ML estimates for real and hypothetical materials (not simulated directly)

Ca2CuZn2As3 (P312), neutral Zn vacancy, Zn-rich / ML-DFT (r2SCAN) / defect formation enthalpy ΔHf: 0.48 eV
Li2Sc5SbTe5S (P4mm, #99) / ML-r²SCAN+rVV10 / estimated bandgap energy: 0.00 eV
amorphous 83.3SiO2·11.1Al2O3·5.6TiO2 / an ML model of a learned potential / ρ: 2.27 g/cm^3
NH4CdAsO4·H2O (Pnma, #62) / ML-r²SCAN+rVV10 / effective hole mass: 4.5 m₀
Hf2MgMn2Sb (F-43m), (110) surface / ML-DFT (r2SCAN) / workfunction: 3.84 eV
Mo(110)/Ba3SiO5(001) interface / ML-r²SCAN+rVV10 (remark: this method failed a lab check) / ideal work of separation: 1.15 J/m2
TaN(10-11) [P-62m]/LaCuOS(101) contact / ML-r²SCAN+rVV10 with HSE06 band edges (remark: this method failed a lab check) / barrier height ΦBn: 1.30 eV
Ca7Al10Si7B7RuO48 (Cm, #8) / ML-DFT (r2SCAN) / effective hole mass: 26.8 m₀
GaN–Sr2Ta2O7 interface / ML-r²SCAN with hybrid band edges (remark: a learned potential made the glass; this method failed a lab check) / conduction band offset of Sr2Ta2O7 with respect to GaN: 1.87 eV
CeSn3O8 (cerium tin oxide) (Pmmm, #47), temperature: 300 / ML-DFT (r2SCAN) / κL (avg., isotopically pure, 300 K, r2SCAN-BTE): 20.4 W/m·K
Cu2CdGe3S8 (C2, #5) / ML-DFT (r2SCAN) (remark: without LO-TO splitting) / highest phonon wavenumber at q = 0 (without LO–TO splitting): 410 cm-1
Cu-Zr-Al compound Cu2ZrAl (P63/mmc, #194) / ML-DFT (r2SCAN) / estimated bandgap energy: 0.00 eV